Predictions of a model fitted to DFT for possibly hypothetical materials

At the ML-r2SCAN+rVV10 level, the (100) surface of SrPdSb2 [P4/nmm] shows an electron work function of 3.86 eV. At the ML-r2SCAN+rVV10 level, ruthenium ditelluride (110) (Pa-3) on a strontium titanate (100) (Pm-3m) substrate (remark: this method failed a lab check) shows a work of separation of 0.56 J m⁻². According to ML-r2SCAN meta-GGA, amorphous 59Y<sub>2</sub>O<sub>3</sub>·41Bi<sub>2</sub>O<sub>3</sub> (remark: a learned potential made the glass) has a static dielectric constant ε<sub>0</sub> of 20.8. At the ML-r2SCAN+rVV10 level, Cs<sub>2</sub>NaHfCl<sub>9</sub> [C222<sub>1</sub>, no. 20] shows an estimated energy band gap of 2.43 eV. According to ML-r2SCAN with HSE06's shift, amorphous 82.4SiO<sub>2</sub>·8.8Na<sub>2</sub>O·4.7Nb<sub>2</sub>O<sub>5</sub>·4.1Al<sub>2</sub>O<sub>3</sub> (remark: a learned potential made the glass; this method failed a lab check) has an estimated Tauc band gap of 4.97 eV. At the ML-r2SCAN meta-GGA level, Sr<sub>2</sub>Y<sub>5</sub>CSeS<sub>2</sub> [P2/m, no. 10] shows an estimated energy band gap of 0.00 eV. According to ML-r2SCAN meta-GGA, the (101) surface of Y4PSe3 [I4/mmm] has a γ<sub>surf</sub> of 0.83 J m⁻². According to ML-r2SCAN meta-GGA, Y<sub>2</sub>MgAl<sub>2</sub>Te<sub>3</sub>O<sub>14</sub> [P-1, no. 2] has an effective mass of holes of 4.6 m_e.